Q: What does ML-r2SCAN meta-GGA give for InGa2MoIr in C2/m?
A: The N(EF) is 0.375 per eV per atom.

Q: What does ML-r2SCAN meta-GGA give for Ti2MnFe2Sn2Pd in P4/mmm, No. 123?
A: The electronic DOS g(EF) is 0.521 per eV per atom.